Estimates, from a fitted model

Columns: ML-estimated bandgap [eV]; ML-estimated static dielectric constant; ML-estimated average atomic volume [Å³]
cubic Zn$_{0.06}$Cd$_{0.94}$Te (F-43m): 1.55, 10, 33.0
Ba$_{1.5}$Sr$_{0.5}$WO$_{5}$: 3.90, 20, 15.15
Pd$_{0.6}$Cu$_{0.4}$Br$_{2}$: 1.41, 6.9, 26.6
ZnBiTe: 0.55, 22, 29.8
Na$_{0.99}$K$_{0.01}$Br: 7.02, 6.1, 26.9
As$_{3}$Fe$_{4}$S$_{3}$Te$_{2}$: 0.37, 28, 16.65
Be$_{0.95}$Ag$_{0.05}$GeF$_{6}$: 5.05, 4.6, 11.93
Mg3W3Pb3I2O14: 3.57, 14, 17.17
Er$_{4}$Ti(SO)$_{4}$: 0.97, 25, 16.95
K$_{2}$AgBr$_{2}$I: 3.42, 7.0, 33.9
Cs$_{2}$KRh(CN)$_{6}$: 6.47, 5.2, 21.9
CsLa1.75Al0.25CuSe4: 1.84, 13, 29.3
orthorhombic CsK$_{2}$SbSe$_{4}$ (Fddd): 2.15, 8, 35.7
ZrCl3.6Br0.4: 4.18, 5.9, 28.5
Eu$_{1.86}$Nb$_{2.85}$Ta$_{0.15}$Li$_{2}$O$_{10}$: 1.98, 35, 12.30
Ag2In2Se3Te: 1.12, 11, 28.6
NaZn$_{2}$GaO$_{4}$: 3.63, 7.8, 12.59
As9O29Tl3Zn5: 3.84, 10, 14.06
In$_{1.9}$Ga$_{0.1}$GeTe$_{3}$: 0.71, 35, 30.3
Ba$_{2}$CrSeO$_{7}$: 2.35, 11, 15.16
Bi3Sb2S3Br3Cl10: 2.33, 20, 28.6
Ag$_{0.2}$Ga$_{0.8}$Al$_{2}$Se$_{4}$: 2.62, 9, 24.7
Cu$_{2}$HgIn$_{2}$Se$_{5}$: 0.73, 14, 24.9
Na2TiTe0.5Se0.5O6 (Pnn2): 3.32, 18, 12.28
Ba6Al2SnS11: 2.91, 13, 26.9
Zn2GeSe4 (Pnma): 2.00, 10, 24.0
rhombohedral Al$_{0.8}$V$_{4}$Ga$_{0.2}$Se$_{8}$ (R3m): 0.23, 16, 19.84
Sb$_{2}$Pt$_{3}$S$_{8}$: 1.36, 17, 21.0
BaWSe$_{4}$: 1.61, 11, 30.5
Al$_{1.97}$Fe$_{0.03}$SiO$_{5}$: 6.36, 7.0, 10.10
Fe$_{0.9215}$As$_{0.0485}$Se$_{2}$: 0.91, 22, 17.28
La$_{5}$Cr$_{2}$H$_{5}$O$_{16}$: 2.71, 13, 12.88